Estimates for ideal, clean interfaces

Within ML-r²SCAN+rVV10, cubic LaPd₃ (100) on zinc-blende boron nitride (100) (remark: this method failed a lab check: work of separation) is found to have an interfacial work of separation of 2.43 J/m2.
Within ML-r²SCAN+rVV10, orthorhombic cobalt digermanide (110) on cubic argon (111) (remark: this method failed a lab check: work of separation) is found to have an interfacial work of separation of 0.17 J/m2.
Within ML-r²SCAN+rVV10, hexagonal Ta₂GaC (0001) on tetragonal barium calcium tungstate (101) (remark: this method failed a lab check: work of separation) is found to have an interfacial work of separation of 0.97 J/m2.
cubic tantalum carbide (100) on cubic barium magnesium tungstate (110) was studied in ML-r²SCAN+rVV10 (remark: this method failed a lab check: work of separation), where its interfacial work of separation equals 1.01 J/m2.
orthorhombic titanium monosilicide (110) on tetragonal molybdenum disilicide (101) was studied in ML-r²SCAN+rVV10, where its interfacial work of separation equals 2.99 J/m2.
Within ML-r²SCAN+rVV10, P-31m Ta2N(11-2-1) on P6/mmm La10Si8O3(10-10) is found to have an interfacial work of separation of 2.5 J/m2.
Within ML-r²SCAN+rVV10, P63/mmc Mg(0001) on C2/m In2Si2O7(110) (remark: this method failed a lab check: work of separation) is found to have an interfacial work of separation of 1.85 J/m2.
Within ML-r²SCAN+rVV10, cubic MgAg (110) on trigonal platinum diselenide (0001) is found to have an interfacial work of separation of 1.01 J/m2.
monoclinic tantalum triselenide (101̄) on face-centered cubic palladium (111) was studied in ML-r²SCAN+rVV10, where its interfacial work of separation equals 1.2 J/m2.
defect chalcopyrite zinc indium selenide (001) on orthorhombic calcium stannate (010) was studied in ML-r²SCAN+rVV10, where its interfacial work of separation equals 1.21 J/m2.
Within ML-r²SCAN+rVV10, hexagonal cadmium (0001) on Mn5Si3-type pentatitanium trisilicide (101̄0) is found to have an interfacial work of separation of 2.33 J/m2.
trigonal erbium oxyselenide (0001) on trigonal hafnium diselenide (0001) was studied in ML-r²SCAN+rVV10, where its interfacial work of separation equals 0.47 J/m2.
fluorite-type PtIn₂ (111) on CsCl-type TiRe (110) was studied in ML-r²SCAN+rVV10, where its interfacial work of separation equals 2.73 J/m2.
cubic vanadium dihydride (110) on CrB-type tantalum monoboride (010) was studied in ML-r²SCAN+rVV10, where its interfacial work of separation equals 3.93 J/m2.
Within ML-r²SCAN+rVV10, Fm-3m YH2(111) on P212121 BaSiO3(001) (remark: this method failed a lab check: work of separation) is found to have an interfacial work of separation of 0.54 J/m2.
body-centered cubic niobium (110) on MgCu2-type HfMo₂ (110) was studied in ML-r²SCAN+rVV10, where its interfacial work of separation equals 4.45 J/m2.